{"formula": "Y6IrS5", "sg": "C2/m", "xc": "ML-r2SCAN meta-GGA", "bulk modulus [GPa]": 86}
{"formula": "Ra4YIr3O12", "sg": "R-3m", "xc": "ML-r2SCAN meta-GGA", "estimated band gap [eV]": 0.00}
{"formula": "tetragonal Cu2HgSiTe4(110)/hexagonal WS2(0001) heterointerface, lattice match 2", "xc": "ML-r2SCAN+rVV10 with HSE06 band edges", "valence offset (film less substrate) [eV]": 0.63}
{"formula": "InxAl1−xP (x = 0.6875)/Zn0.3125Mg0.6875S0.5Se0.5 heterojunction on InAs(110)", "xc": "ML-HSE06 with spin–orbit coupling", "remark": "this method failed a lab check", "electron barrier from the first layer into the second [eV]": 0.30}
{"formula": "Lu2MoO6", "sg": "I-42m", "case": "(102) facet, from the bulk band edges", "xc": "ML-HSE06 hybrid DFT", "ionization potential [eV]": 8.07}
{"formula": "face-centered cubic gold", "case": "single chromium impurity atom", "xc": "ML-r2SCAN meta-GGA", "heat of solution from its element [eV]": -0.25}
{"formula": "interface between crystalline Mo3Zn and a-ZrO2, with 7 interfacial O atoms per nm²", "xc": "ML-r2SCAN meta-GGA", "remark": "a learned potential made the glass; this method failed a lab check", "effective work function [eV]": 4.50}
{"formula": "PbSnO3/PbZrxGe1−xO3 (x = 0.25) heterojunction on KTaO3(001)", "xc": "an ML model of a dielectric-dependent hybrid with spin–orbit coupling", "remark": "this method failed a lab check", "electron barrier from the first layer into the second [eV]": 0.17}
{"formula": "NaCa2AcS4", "sg": "P2/m", "xc": "ML-r2SCAN+rVV10", "hole mass [m_e]": 1.34}
{"formula": "a-Si7Sb11Se79S3 (at.%)", "xc": "an ML model of a learned potential", "density [g/cm³]": 4.18}
{"formula": "CuGaP2Cl4", "sg": "Ccce", "xc": "ML-r2SCAN and r2SCAN+rVV10", "static dielectric constant": 4.97}
{"formula": "CaSMn2O6", "sg": "Pmc21", "xc": "ML-r2SCAN+U", "shear modulus [GPa]": 41.1}